Estimates for ideal, clean interfaces

Ag(001)/Ga<sub>2</sub>O<sub>3</sub>(0001) (corundum type) stack
functional: estimated r2SCAN+rVV10
remark: this method failed a lab check: a work of adhesion's change between two substrates
work of separation: 1.1 J/m²

Ta<sub>3</sub>B<sub>2</sub>(111) (P4/mbm)/NiGe(001) (Pnma)
functional: estimated r2SCAN+rVV10
work of separation: 3.8 J/m²

ScSb(100) (Fm-3m)/PtTe(0001) (R-3m)
functional: estimated r2SCAN+rVV10
work of separation: 0.5 J/m²

La(0001) (P6<sub>3</sub>/mmc)/Cd<sub>2</sub>GeAs<sub>4</sub>(100) (Pnma)
functional: estimated r2SCAN+rVV10
remark: this method failed a lab check: work of separation
work of separation: 2.1 J/m²

Zr<sub>3</sub>Si(100) (P4<sub>2</sub>/n)/NaMgF<sub>3</sub>(010) (Pnma)
functional: estimated r2SCAN+rVV10
remark: this method failed a lab check: work of separation
work of separation: 1.2 J/m²

Pa-3 PtP2(100) on P-4m2 AlGaAs2(100) [zincblende (110)]
functional: estimated r2SCAN+rVV10
work of separation: 1.7 J/m²

Ta(110)/orthorhombic perovskite-type YAlO<sub>3</sub>(001) stack
functional: estimated r2SCAN+rVV10
remark: this method failed a lab check: a work of adhesion's change between two substrates
work of separation: 2.1 J/m²

MgCu<sub>2</sub>(111) (Fd-3m)/Na(110) (Im-3m)
functional: estimated r2SCAN+rVV10
work of separation: 1.4 J/m²

CaTe(100) (Fm-3m)/ScAlN<sub>2</sub>(010) (Pmc2<sub>1</sub>) [wurtzite (10-10)]
functional: estimated r2SCAN+rVV10
work of separation: 0.8 J/m²

trigonal ZrS2(0001)/cubic Cs2PtCl6(111)
functional: estimated r2SCAN+rVV10
work of separation: 0.2 J/m²

FeAl<sub>3</sub>Si<sub>2</sub>(001) (Pbcn)/HfPdSn(100) (F-43m)
functional: estimated r2SCAN+rVV10
remark: this method failed a lab check: work of separation
work of separation: 3 J/m²

YI<sub>3</sub>(0001) (R-3)/TeO<sub>2</sub>(110) (P4<sub>1</sub>2<sub>1</sub>2)
functional: estimated r2SCAN+rVV10
work of separation: 0.2 J/m²